Surrogate-model predictions

cubic RbBr(110)/cubic K₂SnCl₆(110) interface by estimated r2SCAN+rVV10 => work of separation (WoS) 0.3 J m⁻²